Q: What does ML-HSE give for Zn(C4H6N2)(HVO3) (P21/c)?
A: The predicted direct gap E_g^dir is 4.87 eV.